Estimates for ideal, clean interfaces

When PrPt2(111) grown on monoclinic MoO2(010) is calculated with ML-estimated r2SCAN+rVV10, the work of separation is 3.07 J/m².
When Ta(110) grown on NiFe2O4(100) [spinel (110)] is calculated with ML-estimated r2SCAN+rVV10 (remark: this method failed a lab check: work of separation), the work of separation is 3.28 J/m².
We ran ML-estimated r2SCAN+rVV10 on Tc(10-10) grown on LaNi2(100) and found that its work of separation is 3.49 J/m².
We ran ML-estimated r2SCAN+rVV10 on F-43m CdS(110) on Fm-3m MgO(100) and found that its work of separation is 0.43 J/m².
When Pm-3m SrMg(111) on Pm-3m KMgH3(110) is calculated with ML-estimated r2SCAN+rVV10 (remark: this method failed a lab check: work of separation), the work of separation is 0.71 J/m².
We ran ML-estimated r2SCAN+rVV10 on V6C5(0001) grown on Sb2Te(0001) and found that its work of separation is 1.21 J/m².
When Pnma Cr3C2(001) on R-3m TlErS2(0001) is calculated with ML-estimated r2SCAN+rVV10 (remark: this method failed a lab check: work of separation), the work of separation is 0.93 J/m².
When W(110) on SrMoO4(112) (scheelite structure) is calculated with ML-estimated r2SCAN+rVV10 (remark: this method failed a lab check: a work of adhesion's change between two substrates), the work of separation is 1.2 J/m².